Estimates from a network trained on simulations for materials that may not exist (not first-principles results)

Compound	Functional	Grain boundary segregation free energy [eV]
Sn-doped Cu at 700 K	ML-r2SCAN meta-GGA	-0.6
La-doped Ru at 600 K	ML-r2SCAN meta-GGA	-1.6